Estimated by a model fitted to DFT

With ML-predicted HSE06, we obtain for the Re_Al-Sc_Al pair in wurtzite AlN (remark: shallow levels aren't counted) a ε(+3/+2) referenced to the valence band edge of 0.54 eV.

With ML-estimated HSE06, we obtain for a single C atom replacing O immediately neighbouring the Sc_Sn substitutional defect in rutile SnO2 (remark: shallow levels aren't counted) a transition level above valence band (+3/+1) of 1.98 eV.

Calculations on Mg on Si's site next to interstitial Cu in low quartz (SiO2) with ML-predicted HSE06 (remark: shallow levels aren't counted) yield a 0/-1 thermodynamic level (from VBM) of 2.83 eV.

Calculations on the Zn_Ga-O_i pair in wurtzite GaN in P63mc with estimated HSE06 (remark: shallow levels aren't counted) yield a -1/-3 level relative to the VBM of 3.16 eV.

With ML-estimated HSE06, we obtain for F occupying one P site next to Ti occupying one In site in zinc-blende InP (remark: shallow levels aren't counted) a position of the +3/+2 level above the VBM of 0.36 eV.

Calculations on the Fe_i-Ni_i pair in zincite (ZnO) with ML-HSE06 (remark: shallow levels aren't counted) yield a +2/+1 level, VBM-referenced of 1.78 eV.

Calculations on a nearest-neighbor pair of substitutional silicon on the aluminum sublattice and boron at an aluminum site in θ-Al2O3 with surrogate HSE06 (remark: shallow levels aren't counted) yield an energy of the +1/-1 transition above the valence band top of 5.88 eV.

Calculations on In at a site normally held by Zr adjacent to Ga substituting for Zr in monoclinic ZrO2 with estimated HSE06 (remark: shallow levels aren't counted) yield a thermodynamic 0/-2 level above the valence band of 1.38 eV.

Calculations on La on Ti's site next to Mg on Ti's site in anatase TiO2 in I41/amd with ML-HSE06 (remark: shallow levels aren't counted) yield a E(-1/-3) − E_VBM of 1.44 eV.

With ML-predicted HSE06, we obtain for an O_N substitution paired with Re replacing a B atom in BN in F-43m (remark: shallow levels aren't counted) a +2/+1 level, VBM-referenced of 2.36 eV.

Calculations on one Hf atom in place of a host Si atom directly beside Re occupying one Si site in sinoite (Si2N2O) with surrogate HSE06 (remark: shallow levels aren't counted) yield a 0/-1 thermodynamic level (from VBM) of 4.47 eV.

Calculations on Re occupying one Hf site next to the Ti_Hf substitutional defect in Hf0.5Zr0.5O2 in hafnia's polar orthorhombic form, with Hf and Zr in alternate (001) planes with ML-HSE06 (remark: shallow levels aren't counted) yield a +1/0 level relative to the VBM of 3.57 eV.

With surrogate HSE06, we obtain for one P atom in place of a host Hf atom immediately neighbouring Lu on the Hf sublattice in ferroelectric orthorhombic HfO2 (remark: shallow levels aren't counted) a location of ε(-2/-4) above the valence band edge of 5.23 eV.

Calculations on substitutional Hf on the Mg site next to K at an interstitial site in rock-salt MgO with surrogate HSE06 (remark: shallow levels aren't counted) yield a ε(+3/+2) above the valence band maximum of 4.8 eV.

Calculations on a vacancy on the Ti sublattice and C on the Sr sublattice side by side in tetragonal SrTiO3 in I4/mcm with estimated HSE06 (remark: shallow levels aren't counted) yield a transition level above valence band (+2/-2) of 1.09 eV.

Calculations on an extra, interstitial copper atom next to an extra, interstitial hydrogen atom in β-Ga2O3 with estimated HSE06 (remark: shallow levels aren't counted) yield a location of ε(+3/+2) above the valence band edge of 1.47 eV.